| compound | theory | remark | static dielectric constant |
|---|---|---|---|
| amorphous Al63Ca26B11 oxynitride with 7% N | ML-r²SCAN | a learned potential made the glass | 9.1 |
| Ti0.58Hf0.42O1.77N0.15 glass | ML-r²SCAN | a learned potential made the glass | 25.8 |
| amorphous Hf48La23Ti19Si10 oxide | ML-r²SCAN | a learned potential made the glass | 19.7 |
| Al2O3-HfO2-TiO2 glass (molar ratio 51.5:28.8:19.7) | ML-r²SCAN | a learned potential made the glass | 12.6 |
| SiO2-MgO glass (molar ratio 82:18) | ML-r²SCAN | a learned potential made the glass | 4.73 |
| S34Ta27As22Sn17 glass | ML-r²SCAN | a learned potential made the glass | 23.1 |
| SnO2-In2O3-MgO glass (molar ratio 65.2:12.4:22.5) | ML-r²SCAN | a learned potential made the glass | 14.4 |
| Te68Y20In12 glass | ML-r²SCAN | a learned potential made the glass | 23.3 |